Approximate values from a learned model for real and hypothetical materials:

Crystal  Symmetry  Theory  Resistivity times mean free path [×10⁻¹⁶ Ω m²]
Fe$_{2}$CoNi  P2  ML-r2SCAN  8.7
Ca$_{3}$Si$_{2}$GeAu$_{3}$  Pnma  ML-r2SCAN  27.6
TaIr$_{2}$Al$_{4}$  I4/mmm  ML-r2SCAN  14.7
RbY6GeSe9  P-42m  ML-r2SCAN+rVV10  60.4
Ca$_{6}$Zn$_{9}$Si$_{4}$Ni$_{6}$C$_{6}$  C2/m  ML-r2SCAN  26.9
Sn4SrCu5  P4/mmm  ML-r2SCAN  12.9
CaMgGa5  Pnma  ML-r2SCAN  21.0
Y$_{2}$Ag$_{2}$Sn  P4/mbm  ML-r2SCAN  19.1
Ni$_{6}$V$_{2}$B  Fm-3m  ML-r2SCAN  15.8
Hf$_{4}$Au$_{2}$Si$_{7}$  C2/m  ML-r2SCAN  25.2
VO$_{2}$  P6$_{3}$/mmc  ML-r2SCAN+rVV10  71
Pd2VAl  P4/mmm  ML-r2SCAN  17.0
Ru3AlSi2  P4/mmm  ML-r2SCAN  11.7
ScCrIrSi$_{2}$  I-4m2  ML-r2SCAN  22.0
Zn$_{3}$CoO$_{6}$  Cmmm  ML-r2SCAN+U  38.5
Ba$_{2}$Mg$_{4}$PtGe$_{3}$  P-4m2  ML-r2SCAN  28.7
Cu$_{3}$MgZn$_{4}$O$_{12}$  Im-3  ML-r2SCAN+U  28.3
YSn$_{2}$  Pm  ML-r2SCAN  25.3
BaLiGa$_{5}$Pd$_{7}$  P1  ML-r2SCAN  20.3
Sc$_{7}$Al$_{3}$Fe$_{9}$Ge$_{6}$  Immm  ML-r2SCAN  38.5
Zr3CdB4  P-6m2  ML-r2SCAN  18.6
ZnPd$_{8}$Ru$_{2}$  C2/m  ML-r2SCAN  13.7
HgSi$_{2}$Bi$_{2}$  P4/mbm  ML-r2SCAN+rVV10  20.3
Ti$_{2}$Fe$_{17}$N$_{3}$  R-3m  ML-r2SCAN  24.5
Pd$_{3}$TeS$_{4}$  I-42m  ML-r2SCAN+rVV10  33.7
Pt$_{2}$Ga$_{6}$Sn  C2/m  ML-r2SCAN  14.1
V5Mo  Cmmm  ML-r2SCAN  6.40
Y2RhIrFe4  Amm2  ML-r2SCAN  20.7
(O$_{2}$)Hg$_{2}$F$_{7}$  C2/m  ML-r2SCAN+rVV10  54.8
WMnB4  R3c  ML-r2SCAN  24.2
TiMn$_{3}$Ga$_{2}$  P4/mmm  ML-r2SCAN  13.4
Sr$_{5}$Zn$_{2}$Pd$_{3}$C$_{5}$  P4/mmm  ML-r2SCAN  29.3